Neural-network predictions for possibly hypothetical materials (not calculations)

| compound | space group | case | functional | remark | result |
|---|---|---|---|---|---|
| La$_3$YO$_6$ | R$\bar{3}$, no. 148 | at 300 K | ML-r2SCAN | - | κ$_{lat}$ without phonon-isotope scattering 7.1 W/(m·K) |
| CsAlSrTe$_3$ | Cmcm, no. 63 | (010) surface plane | ML-r2SCAN | - | surface energy per unit area 0.15 J/m2 |
| non-crystalline La$_{0.83}$Hf$_{0.17}$O$_{0.929}$N$_{0.437}$ | - | - | ML-r2SCAN with HSE06's shift | a learned potential made the glass; this method failed a lab check | estimated Tauc gap energy E$_T$ 3.04 eV |
| Ac$_2$Se$_3$ | R$\bar{3}$, no. 148 | - | ML-r2SCAN | - | static k value 14.3 |
| Li$_3$U$_2$PuS$_6$ | C2/m, no. 12 | - | ML-HSE06 | - | estimated energy band gap 0.42 eV |
| Li(110)/wolframite-type ZnWO$_4$(010) | - | - | ML-r2SCAN+rVV10 with HSE06 band edges | - | electron injection barrier 0.34 eV |
| La$_3$AlP | C2/m, no. 12 | - | ML-r2SCAN, quasi-harmonic to first order | - | average linear CTE at 300 K (r2SCAN) 9.7 10⁻⁶/K |
| cubic RbH(100) covered by cubic La$_2$Hf$_2$O$_7$(110) | - | - | ML-r2SCAN+rVV10 with HSE06 band edges | - | valence band offset (La$_2$Hf$_2$O$_7$ relative to RbH) -1.69 eV |
| RbBa2NaRe4O15 | R-3m | - | ML-r2SCAN | - | heat of formation -2.17 eV per atom |
| Ca$_3$Ag$_3$In$_8$ | Immm, no. 71 | (010) surface plane | an ML model of the study of adsorption in HSE06 (starting from r2SCAN's structures) | - | energy of adsorption of CO from the Heyd–Scuseria–Ernzerhof (HSE06) functional -0.60 eV |
| C$_6$H$_8$ClN$_3$O$_5$ | P2$_1$2$_1$2$_1$, no. 19 | - | ML-r2SCAN+rVV10 | - | average electron effective mass 10.5 m0 |
| BiIr4S8 | C2/m | (20-1) surface | ML-r2SCAN | - | work function 4.88 eV |
| a-Zr$_{0.6}$Si$_{0.4}$O$_{1.71}$N$_{0.19}$/single-layer MoS$_2$ interface | - | - | ML-r2SCAN with hybrid band edges | a learned potential made the glass; this method failed a lab check | conduction-band offset ΔE$_c$ (Zr$_{0.6}$Si$_{0.4}$O$_{1.71}$N$_{0.19}$ relative to MoS$_2$) 1.92 eV |
| CoSn$_2$/Si(001) stack, with Mo segregation | - | - | ML-r2SCAN | - | energy per unit interface area 0.73 J/m2 |
| hexagonal Pd$_2$Ge(10$\bar{1}$0)/tetragonal Ca$_4$As$_2$O(001) | - | - | ML-r2SCAN+rVV10 with HSE06 band edges | this method failed a lab check | electron injection barrier 0.86 eV |
| Ni(111)/paratellurite-type TeO$_2$(101) | - | - | ML-r2SCAN+rVV10 with HSE06 band edges | - | electron injection barrier 1.76 eV |